## NaAc3CdO6 (R3m)
ML-DFT-HSE06 results
predicted energy gap: 3.22 eV